To the reader: each result here is what a machine-learned model estimates the named functional would give, not a calculation or measurement. Some random noise has been added.

Here the segregation energy per atom (most stable interface position minus a position inside the semiconductor) for B on a host lattice site at the interface of Ge(001) with an overlayer of a-AlLaO₃ (remark: an idealized interface; a learned potential made the glass) is given by surrogate r²SCAN as about -1.49 eV.
Q: What is the surrogate r²SCAN bulk-to-interface segregation energy for Mg on a host lattice site where Lu meets SiGe(001) (remark: an idealized interface)? A: -0.29 eV.
The dopant segregation energy (best interface site relative to the semiconductor interior, negative if the interface is preferred) that surrogate r²SCAN assigns to the P_Si substitutional defect where HfGe (FeB type) meets Si(110) (remark: an idealized interface) is -1.55 eV.
Our surrogate r²SCAN estimate of the interface segregation energy (referenced to the dopant inside the semiconductor, negative if the best interface site attracts it) for one As atom in place of a host Si atom sitting between the a-Hf₂La₂O₇ film and the Si(001) surface (remark: an idealized interface; a learned potential made the glass) is -0.4 eV.
Within surrogate r²SCAN, the interface segregation energy (lowest-energy interface site minus semiconductor bulk site) for Mg at a site normally held by Ge at an interface site in the Ni₂Ge/Ge(001) stack (remark: an idealized interface) comes to -1.8 eV.
For a system consisting of the Al_Si substitutional defect at an interface site in the NbSi₂/SiGe(001) stack (remark: an idealized interface), the surrogate r²SCAN segregation energy (negative when the best interface site is more stable than a site inside the semiconductor) is -1.13 eV.
Within the surrogate r²SCAN approximation, the interface segregation energy for interstitial Ag where YZn₃ meets Si(110) (remark: an idealized interface) takes the value about -2.38 eV.
